Surrogate-model predictions

Zr(0001) on ZrSi(111) (FeB structure) was studied in ML-r2SCAN+rVV10 (remark: this method has passed no lab check, and failed one on pairs that react), where its work of separation (WoS) equals 3.4 J/m².

Pnma dinickel silicide (101) on Fm-3m silver(110) was studied in ML-r2SCAN+rVV10, where its work of interfacial separation equals 2.47 J/m².

Within ML-r2SCAN+rVV10, Im-3m tantalum(100) on F-43m LiAlGe(110) (remark: this method failed a lab check: work of separation) is found to have a work of interfacial separation of 3.01 J/m².

Within ML-r2SCAN+rVV10, R-3m RbTmO2(10-14) on P-3m1 hafnium diselenide (0001) is found to have a work of interfacial separation of 0.42 J/m².

Fm-3m scandium monosulfide (100) on P-62m tantalum nitride (10-11) was studied in ML-r2SCAN+rVV10, where its work of interfacial separation equals 1.9 J/m².

Within ML-r2SCAN+rVV10, Fm-3m lithium iodide (100) on Cmce Ba2PdF6(100) is found to have a work of interfacial separation of 0.92 J/m².

I4/m Ti5Se4(100) on Fd-3m ScNi2(100) was studied in ML-r2SCAN+rVV10, where its work of interfacial separation equals 1.53 J/m².

Within ML-r2SCAN+rVV10, Cmcm BaPd(010) on P4/mmm titanium aluminide (110) is found to have a work of interfacial separation of 1.03 J/m².

Within ML-r2SCAN+rVV10, Fm-3m ZrO2(111) on P-3m1 CaZn2As2(0001) is found to have a work of interfacial separation of 0.57 J/m².

Fddd RuGa2(001) on R-3m barium hexafluorosilicate (11-20) was studied in ML-r2SCAN+rVV10, where its work of interfacial separation equals 0.54 J/m².

Within ML-r2SCAN+rVV10, P-3m1 discandium carbide (0001) on R-3 Mo3Te4(10-11) is found to have a work of interfacial separation of 2.22 J/m².

Within ML-r2SCAN+rVV10, Pm-3m TmIn3(100) on I-42d ZnSnSb2(100) (remark: this method failed a lab check: work of separation) is found to have a work of interfacial separation of 1.29 J/m².